Machine-learning estimates, not calculations

| Crystal | Method | Remark | Work of separation [J/m²] |
|---|---|---|---|
| film of YSi2(10-10) (P6/mmm) on YP(100) (Fm-3m) | ML-predicted r2SCAN+rVV10 | - | 1.03 |
| film of TaSb2(10-1) (C2/m) on Sb(0001) (R-3m) | ML-predicted r2SCAN+rVV10 | - | 0.49 |
| film of NiGe(001) (Pnma) on Ga2Te5(121) (I4/m) | ML-predicted r2SCAN+rVV10 | this method failed a lab check: work of separation | 1.09 |
| film of FePt(001) (P4/mmm) on SnS(100) (Pnma) | ML-predicted r2SCAN+rVV10 | this method failed a lab check: work of separation | 2.38 |
| film of ScAl3(110) (Pm-3m) on Ru5Si3(110) (Pbam) | ML-predicted r2SCAN+rVV10 | - | 4.3 |
| CoAl(110)/MgB2(10−11) interface | ML-predicted r2SCAN+rVV10 | this method has passed no lab check, and failed one on pairs that react | 3.32 |
| film of MgF2(101) (P4_2/mnm) on ZnSiO3(100) (C2/c) | ML-predicted r2SCAN+rVV10 | - | 0.86 |
| R-3m CdCl2(0001) on Cmcm La3TaO7(110) | ML-predicted r2SCAN+rVV10 | - | 0.53 |
| I4/mcm Mo5Si3(101) on P21212 Pd7Se4(010) | ML-predicted r2SCAN+rVV10 | - | 3.53 |
| film of MnPt(101) (P4/mmm) on MnAs(10-10) (P6_3/mmc) | ML-predicted r2SCAN+rVV10 | - | 2.17 |
| Fm-3m TiC(100) on Fm-3m HoN(100) | ML-predicted r2SCAN+rVV10 | this method failed a lab check: work of separation | 1.27 |
| Fd-3m Mg2GeO4(111) on P3121 BaZnO2(0001) | ML-predicted r2SCAN+rVV10 | - | 2.09 |
| Pnma Ni2Si(100) on R-3m RbTmO2(10-14) | ML-predicted r2SCAN+rVV10 | this method failed a lab check: work of separation | 1.68 |
| Cd(0001)/CdF2(111) interface | ML-predicted r2SCAN+rVV10 | this method failed a lab check: a work of adhesion's change between two substrates | 0.61 |
| film of Th(100) (Fm-3m) on KI(100) (Fm-3m) | ML-predicted r2SCAN+rVV10 | this method failed a lab check: work of separation | 0.39 |
| film of HoTl(100) (Pm-3m) on YB12(100) (Fm-3m) | ML-predicted r2SCAN+rVV10 | - | 3.6 |
| film of AgI(110) (F-43m) on Ca4Sb2O(001) (I4/mmm) | ML-predicted r2SCAN+rVV10 | - | 0.56 |
| Pt(001)/VSi2(11−21) interface | ML-predicted r2SCAN+rVV10 | this method has passed no lab check, and failed one on pairs that react | 4.82 |
| film of ZnGa2Se4(001) (I-4) on VFeSb(100) (F-43m) | ML-predicted r2SCAN+rVV10 | - | 2.08 |
| Fd-3m YNi2(111) on C2/m In2Ge2O7(010) | ML-predicted r2SCAN+rVV10 | this method failed a lab check: work of separation | 3.23 |
| P21/m HfSe3(101) on Immm Na2PtO2(001) | ML-predicted r2SCAN+rVV10 | - | 0.46 |
| Sn(100)/YVO4(110) interface | ML-predicted r2SCAN+rVV10 | this method failed a lab check: a work of adhesion's change between two substrates | 0.44 |
| film of Bi(01-12) (R-3m) on ZnSe(110) (F-43m) | ML-predicted r2SCAN+rVV10 | this method failed a lab check: work of separation | 0.28 |
| film of CdSe(10-10) (P6_3mc) on SrNiF6(10-10) (R-3m) | ML-predicted r2SCAN+rVV10 | - | 0.56 |